Learned estimates of DFT results.

When non-crystalline Nb–I (94 at.% Nb and 6 at.% I, ρ = 3.254 g/cm³) is calculated with ML-r²SCAN+rVV10 (remark: a learned potential made the glass), the formation energy is 0.4 eV/atom. When non-crystalline indium aluminum gallium oxide (In0.46Al0.31Ga0.23O1.5) is calculated with ML-r²SCAN+rVV10 (remark: a learned potential made the glass), the formation energy is -2.3 eV/atom.